ML-r2SCAN+rVV10 predicts that CoAl(110) bonded to Pt2Si(101) (remark: this method failed a lab check) has a work of separation W_sep of 3.14 J m-2. ML-r2SCAN+rVV10 gives Cd(0001) bonded to Pd2Si(0001) (remark: this method failed a lab check) a work of separation W_sep of 1.89 J m-2. ML-r2SCAN+rVV10 gives Hf(0001) on Ca-ended CaTiO3(010) (orthorhombic perovskite structure) (remark: this method failed a lab check) a work of separation W_sep of 1.81 J m-2. ML-r2SCAN+rVV10 gives CuZn(110) bonded to Ta-terminated Ta2AlC(0001) (remark: this method failed a lab check) a work of separation W_sep of 4.20 J m-2. ML-r2SCAN+rVV10 predicts that Sb(0001) bonded to TiAl-terminated Ti3AlN(001) (remark: this method failed a lab check) has a work of separation W_sep of 1.43 J m-2. ML-r2SCAN+rVV10 gives Al3Sc(111) bonded to La2O3(0001) (remark: this method failed a lab check) a work of separation W_sep of 1.08 J m-2. ML-r2SCAN+rVV10 predicts that NiAl(110) bonded to PtSi(111) (remark: this method failed a lab check) has a work of separation W_sep of 2.68 J m-2. ML-r2SCAN+rVV10 predicts that Zr(0001) on CoSi(110) (FeSi structure) (remark: this method failed a lab check) has a work of separation W_sep of 3.97 J m-2. ML-r2SCAN+rVV10 predicts that Ca(111) on NiGe(210) (MnP structure) (remark: this method failed a lab check) has a work of separation W_sep of 2.32 J m-2. ML-r2SCAN+rVV10 gives Sn(100) bonded to Ta2O5(110) (remark: this method failed a lab check) a work of separation W_sep of 0.61 J m-2. ML-r2SCAN+rVV10 gives CuZn(110) bonded to HfGeO4(112) (remark: this method failed a lab check) a work of separation W_sep of 1.57 J m-2. ML-r2SCAN+rVV10 predicts that Ta(110) bonded to TaN-terminated ε-TaN-type TaN(0001) (remark: this method failed a lab check) has a work of separation W_sep of 4.68 J m-2. ML-r2SCAN+rVV10 predicts that Mo(110) bonded to B-terminated HfB2(0001) (remark: this method failed a lab check) has a work of separation W_sep of 6.12 J m-2. ML-r2SCAN+rVV10 gives Au(001) bonded to SnO(001) (remark: this method failed a lab check) a work of separation W_sep of 1.24 J m-2. ML-r2SCAN+rVV10 gives Ti(0001) bonded to Sr-terminated SrSnO3(010) (remark: this method failed a lab check) a work of separation W_sep of 2.22 J m-2. ML-r2SCAN+rVV10 predicts that Rh(001) bonded to TaC(110) (remark: this method failed a lab check) has a work of separation W_sep of 5.26 J m-2. ML-r2SCAN+rVV10 gives Cu(111) bonded to CeO2(111) (remark: this method failed a lab check) a work of separation W_sep of 1.27 J m-2. ML-r2SCAN+rVV10 predicts that Ta(110) bonded to Ta-terminated tungsten carbide-type TaN(10−11) (remark: this method failed a lab check) has a work of separation W_sep of 4.53 J m-2. ML-r2SCAN+rVV10 predicts that Re(0001) bonded to BaO-terminated BaZrO3(001) (remark: this method failed a lab check) has a work of separation W_sep of 0.86 J m-2. ML-r2SCAN+rVV10 gives Ag(001) bonded to Sb2O3(100) (remark: this method failed a lab check) a work of separation W_sep of 0.38 J m-2. ML-r2SCAN+rVV10 predicts that Pt(001) bonded to WSi2(101) (remark: this method failed a lab check) has a work of separation W_sep of 4.80 J m-2. ML-r2SCAN+rVV10 gives Al(001) on ZrN(001) (rock salt structure) (remark: this method failed a lab check) a work of separation W_sep of 1.85 J m-2. ML-r2SCAN+rVV10 predicts that Fe(110) bonded to WSi2(101) (remark: this method failed a lab check) has a work of separation W_sep of 4.23 J m-2. ML-r2SCAN+rVV10 gives W(110) bonded to MgO(001) (remark: this method failed a lab check) a work of separation W_sep of 0.91 J m-2.